Within ML-r2SCAN+rVV10, without spin-orbit coupling, averaged at 300 K, over all directions, AgLi5MgTe4 (space group Cmcm) is found to have an avg. m_h* of 0.7 m0.
A N-on-O substitution in strontium oxide (space group Fm-3m) was studied in ML-r2SCAN with HSE06 band edges (remark: further charges may be stable), where its ε(0/−) − E_v equals 2.6 eV.
the Al0.5625Ga0.4375As0.1875Sb0.8125/AlAs1−xPx (x = 0.25) heterojunction, coherently strained to (001)-oriented In0.35Ga0.65As was studied in ML-HSE06+SOC (remark: this method failed a lab check), where its valence band discontinuity ΔE_v (positive if higher in Al0.5625Ga0.4375As0.1875Sb0.8125) equals 1.1 eV.
MnTi3S6 (space group R-3) was studied in ML-r2SCAN, where its elastic shear modulus equals 43 GPa.
the Zn0.625Cd0.375Se0.3125Te0.6875/In0.125Al0.125Ga0.75Sb heterojunction, coherently strained to (001)-oriented MgS0.3125Se0.6875 was studied in ML-HSE06+SOC (remark: this method failed a lab check), where its valence band discontinuity ΔE_v (positive if higher in Zn0.625Cd0.375Se0.3125Te0.6875) equals -1.0 eV.
Sb2Be3Si (space group C2/m) was studied in ML-r2SCAN, where its ρ(300 K) equals 31 μΩ·cm.
Within ML-r2SCAN+rVV10 with HSE06 band edges, Ir(111) on BaF2(111) (fluorite structure) is found to have an electron Schottky barrier of 4.2 eV.
Within ML-HSE06+SOC, In0.5Ga0.5As/In0.5Al0.5As0.75Sb0.25 on InAs0.625P0.375(001) (remark: this method failed a lab check) is found to have a valence band discontinuity ΔE_v (positive if higher in In0.5Ga0.5As) of 0.1 eV.
Within ML-r2SCAN, a neutral H monovacancy in C35H4 (space group P-1) (H-rich) is found to have an energy of formation of 2.0 eV.
Within ML-r2SCAN, the a-SiO2/a-HfO2 interface with V–Pr oxide interlayer (cation ratio 75:25) (remark: a learned potential made the glass; this method failed a lab check; the HfO2 is largely crystalline) is found to have a V_t shift of -0.30 V.
Within ML-r2SCAN+rVV10, Ba2CaFeTe4 (space group P2/m) is found to have an elastic shear modulus of 21 GPa.
Within ML-r2SCAN+rVV10, an isolated Fe solute atom in germanium (space group Cmce) is found to have a solution energy relative to the elemental solute of 1.4 eV.
Within ML-r2SCAN+rVV10 with HSE06 band edges, a cubic TaN(100)/Ca4P2O(001) Schottky contact (remark: this method failed a lab check) is found to have an electron Schottky barrier of 0.3 eV.
the TaN(110)–1L-InSe interface was studied in ML-r2SCAN+rVV10 with HSE06 band edges (remark: this method failed a lab check), where its electron Schottky barrier equals 1.0 eV.
Within ML-r2SCAN+rVV10, Si14H12BF2PO2 (space group Cc) is found to have an effective mass of electrons of 1.7 m0.
Within ML-r2SCAN, SrLa4Co2 (space group P-1) is found to have a bulk modulus B of 23 GPa.
Within ML-HSE06+SOC, the GaAs1−xPx (x = 0.1875)/InxAl1−xP (x = 0.25) heterojunction, coherently strained to (001)-oriented Al0.75Ga0.25Sb (remark: this method failed a lab check) is found to have a conduction band discontinuity ΔE_c (positive if higher in In0.25Al0.75P) of 0.4 eV.
Within ML-HSE06, a native P interstitial in Cs3P7 (space group Cm) (remark: further charges may be stable) is found to have an ε(+/0) − E_v of 0.8 eV.
Ca3Y5Te6IrS (space group Imm2) was studied in ML-r2SCAN+rVV10 (remark: without LO-TO splitting), where its ω_max(Γ) equals 266 cm⁻¹.
cesium hexachloroiridate(IV) (space group Fm-3m) was studied in ML-r2SCAN+rVV10, where its hole mass equals 6 m0.
Within ML-r2SCAN, the (001) surface of In2I3 (space group C2/m) is found to have a surface energy of 0.1 J/m^2.
Within ML-r2SCAN+rVV10 with HSE06 band edges, a Nb(100)/Y2SiO5(10-1) Schottky contact (remark: this method failed a lab check) is found to have an electron Schottky barrier of 1.6 eV.
BaAgPuS3 (space group Cmcm) was studied in ML-r2SCAN+rVV10, where its hole mass equals 1.7 m0.
Within ML-PBEsol, AgAlSiTe4 (space group I-4) is found to have a ΔH_f of -0.2 eV/atom.